Neural-network predictions for possibly hypothetical materials (not simulated directly):

- orthorhombic RbAl3P6O20 (C2221, orthorhombic): ML-r2SCAN T_D 563 K
- rhombohedral Ba3Rh7Sn2 (R-3m, rhombohedral): ML-r2SCAN elastic constant C12 75 GPa
- tetragonal TiZn2Pb (I4mm, tetragonal): ML-r2SCAN worst-axis resistivity scaling figure of merit ρ_0 × λ 23.2 ×10⁻¹⁶ Ω m²
- zinc chloride (110) on top of AgCu2PS4 (110): ML-r²SCAN+rVV10 smallest cross-interface atomic separation 2.33 angstrom
- monoclinic C12H11ZnN9O3 (C2, monoclinic): ML-r²SCAN+rVV10 shifted to the HSE06 gap direct-transition absorption onset at α = 1 × 10⁴ cm⁻¹ 4.59 eV
- Ca2Pd4InSb3 (P-4m2): ML-r2SCAN elastic constant C12 60 GPa
- monoclinic Na3Sb3S6(AsS4)2 (P21/c, monoclinic): ML-r2SCAN pressure derivative of the band gap -43 meV/GPa
- ScYTe3 (I4/m): ML-r²SCAN and r²SCAN+rVV10 below-bandgap Fresnel reflectance 0.252
- rhombohedral YF3 (yttrium fluoride) (R-3, rhombohedral): ML-r²SCAN+rVV10 and r²SCAN polaron binding energy E_p (holes) 493 meV
- aluminum arsenide (100) on top of strontium molybdate (001): ML-r²SCAN+rVV10 dipole potential step across the interface 1.73 eV
- cubic Ni4Fe6O12Te (I-43m, cubic): ML-HSE06 optical polarizability 42.2 Å³ per formula unit
- orthorhombic Ge2AsC2Se3F2 (Pmn21, orthorhombic): ML-r²SCAN + SOC electronic band gap at the r2SCAN+SOC level 1.16 eV
- nickel diantimonide (101) on top of potassium trisulfide (110): ML-r²SCAN+rVV10 dipole potential step across the interface 1.22 eV
- monoclinic Cs2CrSe3 (P2, monoclinic): ML-r²SCAN+rVV10 largest atomic magnetic moment 2.24 Bohr magnetons
- orthorhombic Al3Fe6W (C222, orthorhombic): ML-r2SCAN imaginary part of the dielectric constant due to interband transitions at 1 eV 37.6
- Ag7Si4P (C2/m): ML-r2SCAN figure of merit ρ_0λ 21.4 ×10⁻¹⁶ Ω m²
- zinc telluride/CdxMg1−xTe (x = 0.4375) heterojunction, strained to MgTe (001): ML-HSE06 + SOC estimated band gap E_g of ZnTe 1.27 eV
- Ta2MoO6 (C2/m): ML-r²SCAN+U+rVV10 largest atomic magnetic moment 1.82 Bohr magnetons
- monoclinic Ag6Au5 (C2/m, monoclinic): ML-r2SCAN Debye-averaged speed of sound 1.60 km s⁻¹
- K2PtTeO6 (P-3m1): ML-r2SCAN splitting of the top two valence bands 0.008 eV
- orthorhombic CaSrMgSbAs (P212121, orthorhombic): ML-r²SCAN+rVV10 and r²SCAN square of the largest thickness-shear coupling factor k 0.9 %
- rhombohedral Ac3CdNi4 (R-3m, rhombohedral): ML-r2SCAN bulk modulus B 55 GPa
- AlxGa1−xP (x = 0.375)/In0.0625Al0.875Ga0.0625P heterojunction, strained to GaAs (110): ML-HSE06 + SOC estimated band gap E_g of In0.0625Al0.875Ga0.0625P 2.04 eV
- BeFe2(P2O7)2 (C2/c): ML-r²SCAN+U elastic constant C12 49 GPa